Estimated by a model fitted to DFT

Compound, Symmetry, Case, Functional, Remark, Result
gallium nitride, -, defect pair of interstitial Be and Si at the Ga position, ML-HSE06, -, binding energy of the complex (isolated defects minus complex) for Si_Ga^+1 + Be_i^+2 → (Si_Ga-Be_i)^+3 -0.97 eV
zinc telluride, -, defect pair of interstitial Co and B at the Zn position, ML-estimated HSE06, shallow levels aren't counted, E_c − ε(0/+2) 0.71 eV
AlN, P63mc, "Y migration by the interstitial mechanism, wurtzite, charge +1", surrogate r2SCAN, -, migration barrier 1.48 eV
zinc selenide, -, "Au hopping between interstitial positions, 1+ charge state", ML-estimated r2SCAN, -, migration barrier 0.45 eV
baddeleyite (zirconia), -, defect pair of Si at the O position and Li at the Zr position, estimated HSE06, -, binding energy of the complex (isolated defects minus complex) for Li_Zr^-3 + Si_O^-1 → (Li_Zr-Si_O)^-4 0.18 eV
GeO2, P3121, "P migration by the interstitial mechanism, α-quartz, charge +1", estimated r2SCAN, -, migration barrier 1.37 eV
monoclinic HfO2, P21/c, interstitial Cu next to interstitial Li, estimated HSE06, -, binding energy of the complex (isolated defects minus complex) for Cu_i^+1 + Li_i^+1 → (Cu_i-Li_i)^+2 0.01 eV
garnet YAG, -, "Ta hopping between interstitial positions, neutral charge state", ML-r2SCAN, -, migration barrier 1.1 eV
zinc oxide, -, defect pair of Nb at the Zn position and As at the O position, estimated HSE06, shallow levels aren't counted, ε(+2/+3) − E_v 0.3 eV
cadmium telluride, -, defect pair of N at the Te position and As at the Te position, surrogate HSE06, shallow levels aren't counted, ε(-2/0) − E_v 0.56 eV
HZO, "Pc, No. 7", "defect pair of interstitial F and F at the O position, ordered mixed crystal", surrogate HSE06, -, binding energy of the complex (isolated defects minus complex) for F_O^+1 + F_i^-1 → (F_O-F_i)^0 0.58 eV
gallium antimonide, -, "Ga-vacancy-assisted migration of Ga-site Sn, 2+ charge state", ML-r2SCAN, -, migration barrier 1.92 eV